Estimates from a network trained on simulations for possibly hypothetical materials (not simulated directly):

ML-r²SCAN gives Be$_4$Eu$_8$Sr$_5$O$_{21}$ (space group I4/m) an electron effective mass in the ab plane of 34 m_e.
ML-r²SCAN predicts that NaPa2O5F (space group P4/mmm) has an electron effective mass in the ab plane of 7.8 m_e.
ML-r²SCAN predicts that AuK$_5$O$_2$Se (space group P4/mmm) has an electron effective mass in the ab plane of 1.16 m_e.
ML-r²SCAN gives BaSc4Ti4O15 (space group P3c1) an electron effective mass in the ab plane of 5.6 m_e.
ML-r2SCAN+rVV10 gives ZnCa$_2$O$_2$I$_2$ (space group I4/mmm) an electron effective mass in the ab plane of 0.35 m_e.
ML-r2SCAN+rVV10 predicts that C$_{12}$H$_{36}$Br$_2$P$_4$W (space group I-42m) has an electron effective mass in the ab plane of 6.6 m_e.
ML-r²SCAN gives NiAl6TiO12 (space group R-3) an electron effective mass in the ab plane of 15.0 m_e.
ML-r²SCAN predicts that Ag2RuF6 (space group P42/mnm) has an electron effective mass in the ab plane of 22.3 m_e.